Estimates for ideal, clean interfaces

P42/mnm MoO2(101) on Fd-3m C(110); ML-predicted r2SCAN+rVV10 (remark: this method failed a lab check: work of separation); interfacial work of separation: 2.85 J m⁻²
hexagonal BeO(10-10)/rhombohedral RbSmSe2(0001) interface; ML-predicted r2SCAN+rVV10; interfacial work of separation: 0.24 J m⁻²
cubic LaMg(110)/cubic Ir(110) interface; ML-predicted r2SCAN+rVV10; interfacial work of separation: 4.64 J m⁻²
bcc Na(111)/trigonal Tm2O2S(0001) interface; ML-predicted r2SCAN+rVV10 (remark: this method failed a lab check: work of separation); interfacial work of separation: 1.06 J m⁻²
orthorhombic CoAsS(010)/cubic K2Se(110) interface; ML-predicted r2SCAN+rVV10; interfacial work of separation: 0.44 J m⁻²
tetragonal Si3Ge(110) [diamond structure (100)]/orthorhombic Sr2Ta2O7(010) interface; ML-predicted r2SCAN+rVV10; interfacial work of separation: 0.65 J m⁻²
I4/m Ti4O5(100) on P63/mmc Ti2AlC(0001); ML-predicted r2SCAN+rVV10; interfacial work of separation: 3.06 J m⁻²
hexagonal BaAg5(0001)/zinc-blende BeTe(110) interface; ML-predicted r2SCAN+rVV10 (remark: this method failed a lab check: work of separation); interfacial work of separation: 0.77 J m⁻²